Estimates from a network trained on simulations (not calculations).

Calculations on rhombohedral Ba₃Al₃Sn₄Pt₁₄ (space group R3̄m) with ML-r2SCAN yield a predicted E_gap of 0.00 eV.

Calculations on Ta2AuN (space group R-3m) with ML-r2SCAN yield a shear modulus μ of 86 GPa.

With ML-r²SCAN+rVV10, we obtain for orthorhombic P₈H₂₄Cl₄N₂Pb (010) (space group Cmc2₁) (from the bulk band edges) a VBM depth below vacuum of 5.62 eV.

Calculations on the AlP(001)–Mo₂N interface with ML-r2SCAN yield a specific interfacial energy of 1.17 J/m^2.

Calculations on LaMg2Au4Zn (space group R-3m) with ML-PBEsol with spin–orbit coupling yield a ρ(300 K) of 26.1 micro-ohm cm.

Calculations on CsZnF3 (space group Pm-3m) with ML-r2SCAN yield a hole effective mass of 1.82 m₀.

With ML-r2SCAN, we obtain for monoclinic Sr₅Mn₄Fe₆Rh₁₀ (space group Pm) a compression modulus of 96 GPa.

With ML-r2SCAN, we obtain for glassy Hf₂₅.₁Al₂.₆Ta₂.₆W₂.₃O₆₇.₄ (remark: a learned potential made the glass) a static dielectric constant ε_0 of 17.6.

Calculations on glassy GeSbTe (atomic ratio Ge:Sb:Te = 25:18:57) with ML-r²SCAN with HSE06's shift (remark: a learned potential made the glass; this method failed a lab check) yield a predicted optical band gap E_g from the Tauc plot of 0.54 eV.

Calculations on rhombohedral Y₂Mg₂Hg₁₅ (space group R3̄m) with ML-r2SCAN yield a predicted E_gap of 0.00 eV.

Calculations on a Ti₃Al(101̄0)/Ge(111) Schottky contact with ML-r²SCAN+rVV10 with HSE06 band edges (remark: this method failed a lab check) yield a Schottky barrier to the conduction band of 0.54 eV.

With ML-r2SCAN, we obtain for orthorhombic Zn₂CaS₃ (space group Fdd2) a static ε_r of 9.6.

With ML-r²SCAN+D3, we obtain for glassy GaGeAsTeS (atomic ratio Ga:Ge:As:Te:S = 7:11:14:26:42) (remark: a learned potential made the glass) an energy of formation of -0.17 eV atom⁻¹.

With ML-r2SCAN, we obtain for monoclinic CoPd₅Sb₄Se₄ (space group C2) a heat of formation of -0.35 eV atom⁻¹.

With ML-r2SCAN, we obtain for monoclinic Sr₆CaMgAu₁₆ (space group C2/m) a predicted E_gap of 0.00 eV.

Calculations on RbUSbO6 (space group Imma) with ML-r2SCAN yield a compression modulus of 111 GPa.

Calculations on O vacancy in Ba2Y2O5 (space group C2/m) (in the growth that favours it most) with ML-r²SCAN with HSE06 band edges (remark: further charges may be stable) yield an energy of defect formation with the Fermi level at the gap centre of -1.19 eV.

With ML-r²SCAN+rVV10, we obtain for a K(110)/ζ-Fe2N-type Mo₂C(110) stack (remark: this method failed a lab check) an interfacial cleavage energy of 1.18 J/m^2.

With ML-r2SCAN, we obtain for monoclinic Eu(CO₃)F (space group C2) a hole effective mass of 5.7 m₀.

With ML-r²SCAN+U+rVV10, we obtain for orthorhombic Cs₂GdMoBr₆ (space group Pmma) a hole effective mass of 4.6 m₀.

With ML-r2SCAN, we obtain for the (01-1) surface of V5Se4S4 (space group P-1) an E_vac − E_F of 5.39 eV.

Calculations on monoclinic BaZrBi₂O₆ (111) (space group P2₁) with ML-r2SCAN yield a VBM depth below vacuum of 5.16 eV.

With ML-r²SCAN+rVV10, we obtain for triclinic ScGaAs₃Se₈ (space group P1̄) (remark: without LO-TO splitting) a highest-frequency Γ mode without LO–TO splitting of 312 1/cm.

Calculations on the a-SiO₂/a-HfO₂ heterostructure with a ternary oxide interlayer of 75 cation% B and 25 cation% Nb with ML-r2SCAN (remark: a learned potential made the glass; this method failed a lab check; the HfO2 is largely crystalline) yield a threshold voltage shift of -0.137 V.

With ML-r²SCAN+rVV10, we obtain for a Ga(010)/rock salt-type TaC(110) stack (remark: this method failed a lab check) an interfacial cleavage energy of 3.10 J/m^2.

Calculations on the (01-12) surface of LuInO3 (space group R-3) with ML-r2SCAN yield a VBM depth below vacuum of 5.43 eV.

Calculations on glassy Ta₂₀.₉Li₁₇.₈O₆₁.₂ with ML-r²SCAN+rVV10 (remark: a learned potential made the glass) yield a formation energy E_f of -2.86 eV atom⁻¹.

Calculations on triclinic MgBe₃CO₆ (010) (space group P1̄) with ML-r2SCAN yield a surface formation energy of 0.80 J/m^2.

With ML-HSE06, we obtain for rhombohedral Ca₃CoMnO₆ (101̄1) (space group R3̄c) (from the bulk band edges) a VBM depth below vacuum of 5.14 eV.

With ML-HSE06, we obtain for a rhodium interstitial in cubic BeRh₂S₄ (space group Fd3̄m) (remark: further charges may be stable) a (0/+1) charge transition level above the VBM of 0.94 eV.

With ML-RPBE, we obtain for orthorhombic Pd₄AgSb (010) (space group Cmcm) an energy of hydrogen adsorption with the revised Perdew–Burke–Ernzerhof (RPBE) functional of -0.17 eV.

With ML-r²SCAN+U, we obtain for Mn5Al2O8 (space group P-6m2) a compression modulus of 146 GPa.